{"compound": "Sc2V5Re3Ni18Pt12", "space_group": "Amm2", "method": "ML-r2SCAN meta-GGA", "magnetisation [T]": 0.032}
{"compound": "orthorhombic WPd₁₆Fe₂MgLa₃", "space_group": "Pmmm", "method": "ML-r2SCAN meta-GGA", "magnetisation [T]": 0.058}
{"compound": "cubic Cu₃ZnSc₅S₁₂", "space_group": "F4̄3m", "method": "ML-r2SCAN meta-GGA", "magnetisation [T]": 0.037}
{"compound": "hexagonal Ag₃Eu", "space_group": "P6₃/mmc", "method": "ML-r2SCAN meta-GGA", "magnetisation [T]": 0.969}